Output of a DFT surrogate (not calculations):

We ran an ML model of a learned potential on a-Al0.82Sr0.12Si0.06O1.47 and found that its density is 3.10 g/cm³.
We ran ML-r2SCAN on Zr4IrPt3 (Pmm2, #25) and found that its bulk modulus is 177 GPa.
When In2ClS (I4_1/amd, #141) is calculated with ML-r2SCAN+rVV10, the formation energy is -0.67 eV/atom.
When Mg2Rh6N (Fm-3m, #225) is calculated with ML-r2SCAN, the shear modulus is 93 GPa.
We ran ML-r2SCAN+rVV10 on R-3m PdCoO2(01-15) on I-42d CuAlTe2(001) (remark: this method failed a lab check) and found that its work of separation is 1.80 J/m².
When the GaSb/ZnS1−xTex (x = 0.75) heterojunction, strained to GaSb (001) is calculated with ML-HSE06 with spin–orbit coupling (remark: this method failed a lab check), the electron barrier from the first layer into the second is 0.22 eV.
We ran ML-r2SCAN+rVV10 with HSE06 band edges on the Fm-3m BaS(100)/R-3c Al2O3(01-12) heterojunction and found that its valence offset (film less substrate) is 2.15 eV.
We ran ML-HSE06 on the (11-23) surface of Ca3SeO6 (R-3, #148) (from the bulk band edges) and found that its ionization energy is 6.40 eV.
When the (20-21) surface of YPd2Al3 (P6/mmm) is calculated with ML-r2SCAN, the surface energy is 1.58 J/m2.
We ran ML-r2SCAN on the (11-21) surface of ScMnNi2Sb2 (P6_3mc, #186) and found that its surface energy is 1.21 J/m2.
We ran ML-HSE06 on Ca11As4Se5 (P-1, #2) and found that its estimated band gap is 1.76 eV.
When Pd2Ge on AlN(10-10) is calculated with ML-r2SCAN with HSE06 band edges (remark: this method failed a lab check), the electron barrier is 3.04 eV.